Estimated by a model fitted to DFT

Task: estimate the ML-predicted r2SCAN+rVV10 result for Cmcm CrB(111) on I4/mcm W5Si3(110).
Answer: ideal work of separation (W_sep) 4.89 J/m2

Task: estimate the ML-predicted r2SCAN+rVV10 result for Cu (100) on CuInTe2 (001) (remark: this method failed a lab check: work of separation).
Answer: ideal work of separation (W_sep) 1.71 J/m2

Task: estimate the ML-predicted r2SCAN+rVV10 result for Ni3C (10-14) on HoHg (111).
Answer: ideal work of separation (W_sep) 3.44 J/m2

Q: What does ML-predicted r2SCAN+rVV10 give for P63mc ZnO(0001)A on 4H SiC(0001)A?
A: The ideal work of separation (W_sep) is 5.24 J/m2.

Q: What does ML-predicted r2SCAN+rVV10 give for P63/mmc NiSb(10-10) on Fd-3m LaMg2(111)?
A: The ideal work of separation (W_sep) is 2.31 J/m2.

Q: What does ML-predicted r2SCAN+rVV10 give for Cu2SnTe3 (010) on rhombohedral LaAlO3 (11-20) (remark: this method failed a lab check: work of separation)?
A: The ideal work of separation (W_sep) is 0.62 J/m2.

Q: What does ML-predicted r2SCAN+rVV10 give for NbSe2 (0001) on Sr2B2O5 (100) (remark: this method failed a lab check: work of separation)?
A: The ideal work of separation (W_sep) is 0.44 J/m2.

Q: What does ML-predicted r2SCAN+rVV10 give for Cr3C2 (001) on LaPt2 (111)?
A: The ideal work of separation (W_sep) is 3.12 J/m2.

Q: What does ML-predicted r2SCAN+rVV10 give for Na3AgO2 (110) on SrS (100)?
A: The ideal work of separation (W_sep) is 0.64 J/m2.

Task: estimate the ML-predicted r2SCAN+rVV10 result for CaAg (010) on HfSiO4 (110) (remark: this method failed a lab check: work of separation).
Answer: ideal work of separation (W_sep) 0.97 J/m2

Q: What does ML-predicted r2SCAN+rVV10 give for Rh (111) on KSmS2 (0001) (remark: this method failed a lab check: work of separation)?
A: The ideal work of separation (W_sep) is 0.42 J/m2.

Q: What does ML-predicted r2SCAN+rVV10 give for LiPd (0001) on Ta3Al2C (100)?
A: The ideal work of separation (W_sep) is 3.57 J/m2.

Task: estimate the ML-predicted r2SCAN+rVV10 result for PtSi (101) on CoPt (100).
Answer: ideal work of separation (W_sep) 3.78 J/m2

Task: estimate the ML-predicted r2SCAN+rVV10 result for NbAs (001) on BaTe3 (001) (remark: this method failed a lab check: work of separation).
Answer: ideal work of separation (W_sep) 1.96 J/m2

Q: What does ML-predicted r2SCAN+rVV10 give for the Pd (111)/PbO (001) (litharge structure) interface (remark: this method failed a lab check: a work of adhesion's change between two substrates)?
A: The separation work is 1.32 J/m2.

Q: What does ML-predicted r2SCAN+rVV10 give for Ni (111) on InOF (100) (remark: this method failed a lab check: work of separation)?
A: The ideal work of separation (W_sep) is 1.63 J/m2.

Task: estimate the ML-predicted r2SCAN+rVV10 result for Zn2SnO4 (100) [spinel (110)] on Te (10-10).
Answer: ideal work of separation (W_sep) 0.71 J/m2

Q: What does ML-predicted r2SCAN+rVV10 give for RuP2 (101) on BiInO3 (110)?
A: The ideal work of separation (W_sep) is 1.31 J/m2.

Task: estimate the ML-predicted r2SCAN+rVV10 result for HfN (100) on Ni2Si (100).
Answer: ideal work of separation (W_sep) 3.55 J/m2

Q: What does ML-predicted r2SCAN+rVV10 give for Fd-3m LaRh2(111) on R-3m Cs2O(0001) (remark: this method failed a lab check: work of separation)?
A: The ideal work of separation (W_sep) is 0.59 J/m2.

Task: estimate the ML-predicted r2SCAN+rVV10 result for Pnma SrHfO3(001) on P21/c XeF4(10-2).
Answer: ideal work of separation (W_sep) 2.62 J/m2

Task: estimate the ML-predicted r2SCAN+rVV10 result for K (110) on AgTcO4 (001) (remark: this method failed a lab check: work of separation).
Answer: ideal work of separation (W_sep) 1.32 J/m2

Task: estimate the ML-predicted r2SCAN+rVV10 result for NbC (100) on LiGa (111).
Answer: ideal work of separation (W_sep) 1.25 J/m2

Task: estimate the ML-predicted r2SCAN+rVV10 result for Au (110) on Cu3NbSe4 (110) (remark: this method failed a lab check: work of separation).
Answer: ideal work of separation (W_sep) 1.15 J/m2